Estimates from a network trained on simulations.

Calculations on rhombohedral Y2Ru3Zn (R-3m) with ML-r2SCAN yield a transverse elastic wave velocity vt of 2.16 km/s.
With ML-r2SCAN, we obtain for CsBeSb (P63/mmc) a transverse elastic wave velocity vt of 2.13 km/s.
Calculations on orthorhombic NiCr2GeO6 (Pnma) with ML-r²SCAN+U yield a transverse elastic wave velocity vt of 4.21 km/s.
Calculations on rhombohedral Sr3As2S8 (R-3m) with ML-r²SCAN+rVV10 yield a transverse elastic wave velocity vt of 2.14 km/s.
With ML-r2SCAN, we obtain for Co5In2F12 (C2/m) a transverse elastic wave velocity vt of 1.78 km/s.
Calculations on cubic Hf2Cr2CN (P-43m) with ML-r2SCAN yield a transverse elastic wave velocity vt of 3.65 km/s.
With ML-r2SCAN, we obtain for tetragonal Ni3Ge (P4/mmm) a transverse elastic wave velocity vt of 3.19 km/s.
With ML-r2SCAN, we obtain for orthorhombic Y4Mg3Si (Pmm2) a transverse elastic wave velocity vt of 2.66 km/s.
Calculations on orthorhombic Zr13CuSn4GeC2 (Amm2) with ML-r2SCAN yield a transverse elastic wave velocity vt of 3.06 km/s.
Calculations on AgNi2O4 (R-3m) with ML-r²SCAN+U yield a transverse elastic wave velocity vt of 2.35 km/s.
With ML-r2SCAN, we obtain for tetragonal MgSnTeO6 (P42nm) a transverse elastic wave velocity vt of 4.09 km/s.
With ML-r2SCAN, we obtain for orthorhombic Mn2B3 (Cmcm) a transverse elastic wave velocity vt of 5.25 km/s.
Calculations on Ca2PdSn (Amm2) with ML-r2SCAN yield a transverse elastic wave velocity vt of 1.66 km/s.
With ML-r2SCAN, we obtain for monoclinic LaPd4Si4 (C2/c) a transverse elastic wave velocity vt of 2.62 km/s.
With ML-r2SCAN, we obtain for Nb2SnAl3 (P-4m2) a transverse elastic wave velocity vt of 3.72 km/s.
Calculations on hexagonal ordered Zr2Ge0.5Si0.5C (P-6m2) with ML-r2SCAN yield a transverse elastic wave velocity vt of 3.98 km/s.
With ML-r2SCAN, we obtain for tetragonal FeMnAsN4 (P-4m2) a transverse elastic wave velocity vt of 3.27 km/s.
With ML-r2SCAN, we obtain for rhombohedral Ag4BI3O11 (R-3c) a transverse elastic wave velocity vt of 1.37 km/s.
Calculations on RbNaFeSi4O10 (P-1) with ML-r²SCAN+U yield a transverse elastic wave velocity vt of 3.11 km/s.
With ML-r2SCAN, we obtain for ErPdTa2 (Cmcm) a transverse elastic wave velocity vt of 1.91 km/s.
With ML-r²SCAN+rVV10, we obtain for hexagonal ordered MnSnTe0.4S1.6 (P63/m) a transverse elastic wave velocity vt of 2.16 km/s.
Calculations on orthorhombic BaLa2Ta9 (Pmm2) with ML-r2SCAN yield a transverse elastic wave velocity vt of 1.62 km/s.
With ML-r²SCAN+U, we obtain for rhombohedral Ca2ZnFeO6 (R-3) a transverse elastic wave velocity vt of 3.22 km/s.
With ML-r2SCAN, we obtain for tetragonal Ti2CrIr5B2 (P4/mbm) a transverse elastic wave velocity vt of 3.01 km/s.
With ML-r²SCAN+rVV10, we obtain for hexagonal CaPdSb (P63/mmc) a transverse elastic wave velocity vt of 2.05 km/s.
Calculations on orthorhombic Sr9Hf4Zr7ZnPt9 (Amm2) with ML-r2SCAN yield a transverse elastic wave velocity vt of 1.80 km/s.
With ML-r2SCAN, we obtain for orthorhombic Ta2Zn3Al3 (Pmmm) a transverse elastic wave velocity vt of 3.23 km/s.
With ML-r2SCAN, we obtain for tetragonal Sr2Pt4GaSi3 (P-4m2) a transverse elastic wave velocity vt of 1.87 km/s.
With ML-r2SCAN, we obtain for orthorhombic NaCoC4O8 (Cmcm) a transverse elastic wave velocity vt of 2.56 km/s.
With ML-r2SCAN, we obtain for tetragonal LaPd3P (P4/nmm) a transverse elastic wave velocity vt of 2.31 km/s.
With ML-r2SCAN, we obtain for orthorhombic Sc6SnSe4 (Cmcm) a transverse elastic wave velocity vt of 2.76 km/s.
With ML-r²SCAN+rVV10, we obtain for cubic Rb2ScBr6 (Fm-3m) a transverse elastic wave velocity vt of 1.28 km/s.